Estimates, from a fitted model

# ML-estimated band gap [eV]; ML-estimated room-temperature thermal conductivity [W/(m K)]; ML-estimated volume per atom [Å³ per atom]
I3SrTl | 3.4, 0.36, 41.3
Fe2BAs3O12 | 3.1, 4.6, 12.18
NaPSr | 1.7, 2.5, 25.5
BiOSeTl | 0.60, 0.72, 23.4
Cu1.65Ag0.4Mn0.98Sn0.99Se4 | 1.2, 1.4, 24.1
Eu2Ga2S3Se2 | 2.1, 1.4, 24.6
AlKTe2 | 2.7, 1.2, 32.5
Sn0.8In0.2S | 1.3, 0.8, 24.3
CsTlSe | 1.8, 0.46, 38.1
Sr1.8Ba0.2MgSi2O7 | 6.9, 2.0, 13.93
In0.05Al0.95FeO3 | 2.3, 8, 9.77
CuGa0.55In0.45S2 | 1.9, 4.0, 19.87
Li3Ta0.95Nb0.05O4 | 4.7, 2.2, 9.35
Na1.5Ag0.5B3SbO8 | 3.3, 2.2, 11.26
Fe6H8O9P2 | 1.8, 2.8, 9.95
Mg0.6Cd0.4Sc2S4 | 2.5, 3.3, 21.5
LiO5P2 | 7.8, 2.9, 11.92
Sr8.007Ge0.8172Si1.2258Bi7.949Se24 | 0.9, 0.45, 28.4
CsCe2Cu0.8Ag0.2Se4 | 1.6, 0.80, 29.7
K4S11Ta2 | 2.5, 1.2, 26.0
In1.99Au0.01O3 | 3.2, 12, 12.84
Al2GaMg2N5Sr | 3.7, 3.6, 12.17
K0.7Rb0.3SbS2O8 | 4.6, 1.5, 14.68
GeLa4S10Sb2 | 2.1, 0.9, 24.1